According to ML-r²SCAN, NiIr7 (Fm-3m) has a bulk modulus of 351 GPa.
According to ML-r²SCAN, triclinic Sc2Zn3GaN5 (P1, #1) has a bulk modulus of 157 GPa.
According to ML-r2SCAN+rVV10, orthorhombic BaSr3Pd (Pmn2_1, #31) has a bulk modulus of 15.4 GPa.
According to ML-r²SCAN, rhombohedral Zr3TaRu4 (R-3m, #166) has a bulk modulus of 209 GPa.
At the ML-r²SCAN level, orthorhombic HfZrB3 (Cmcm, #63) shows a bulk modulus of 228 GPa.
According to ML-r²SCAN, Sr10Mg3Ni3Ge2Pd24 (P2) has a bulk modulus of 85 GPa.
At the ML-r²SCAN level, trigonal CaLaNi2Sb2 (P-3m1, #164) shows a bulk modulus of 74 GPa.
At the ML-r2SCAN+rVV10 level, trigonal Ac3AgSe2 (P-3m1, #164) shows a bulk modulus of 59 GPa.
At the ML-r²SCAN level, tetragonal Al2PBr3 (I-42d, #122) shows a bulk modulus of 20.8 GPa.
According to ML-r²SCAN, tetragonal NaSrSnTaO6 (P4/nmm, #129) has a bulk modulus of 173 GPa.
At the ML-r2SCAN+rVV10 level, trigonal Au5Cu5Sb (P3m1, #156) shows a bulk modulus of 143 GPa.
At the ML-r²SCAN level, tetragonal SrAl2ZrAg2Au2 (P-4m2, #115) shows a bulk modulus of 88 GPa.